Estimated by a model fitted to DFT

Crystal	Method	Remark	Ideal work of separation [J/m^2]
Im-3m Li(111) on P-3m1 CaZn2As2(0001)	ML-r2SCAN+rVV10	this method failed a lab check: work of separation	1.5
BaAg2(011) covered by V3Si(100)	ML-r2SCAN+rVV10	-	1.89
P6422 TaSi2(0001) on P63/mmc C(0001)	ML-r2SCAN+rVV10	-	0.44
Fm-3m Co2FeAl(111) on P63/mmc TiSe(10-10)	ML-r2SCAN+rVV10	-	3
LaCu2(10-11) covered by TaB2(10-11)	ML-r2SCAN+rVV10	-	2.61
P6/mmm SrAg5(0001) on P3121 GeO2(10-10)	ML-r2SCAN+rVV10	this method failed a lab check: work of separation	2.81
Pt(100) covered by Cu3Au(100)	ML-r2SCAN+rVV10	-	4.31
Ni2Si(100) covered by TaO2(110)	ML-r2SCAN+rVV10	-	1.87